| formula | space group | functional | width of hyperbolic range [eV] |
|---|---|---|---|
| La2 Pd7 Rh2 Sr1 | R-3m, no. 166 | ML-r²SCAN | 0.000 |